{"formula": "Ag3Mo deposited on a-ZrO2", "xc": "ML-r2SCAN meta-GGA", "remark": "a learned potential made the glass", "work per unit area to separate the interface without relaxation [J/m²]": 0.7}